Properties predicted by machine learning for possibly hypothetical materials (not first-principles results).

Task: estimate the ML-HSE06 hybrid DFT result for a F_Se center in ordered W0.875Mo0.125Se2 [P-6m2] (remark: further charges may be stable).
Answer: ε(+/0) − Ev 0.59 eV

Task: estimate the ML model of a dielectric-dependent hybrid with spin–orbit coupling result for the β-In0.5Ga1.5O3/β-Al0.25In0.25Ga1.5O3 heterojunction on β-Al0.5In0.5GaO3(001) (remark: this method failed a lab check).
Answer: valence band offset of β-In0.5Ga1.5O3 with respect to β-Al0.25In0.25Ga1.5O3 0.02 eV